{"formula": "Al1 Ca2 Mo1 O6 (001)", "sg": "P2₁/c", "case": "from the bulk band edges", "xc": "ML-HSE", "ionization energy [eV]": 3.07}
{"formula": "Li8 P2 Se1", "sg": "Immm", "xc": "ML-r²SCAN", "formation energy [eV per atom]": -0.93}
{"formula": "In2 N10 Sc3", "sg": "Pnma", "xc": "ML-r²SCAN+rVV10", "shear modulus [GPa]": 56}
{"formula": "Ag2 S3 Te1", "sg": "Cc", "case": "H at an interstitial site (Hᵢ)", "xc": "an ML model of the study of a defect (r²SCAN, against HSE06's band edges)", "remark": "further charges may be stable", "defect's formation energy in mid-gap, under the growth that favours it [eV]": 1.14}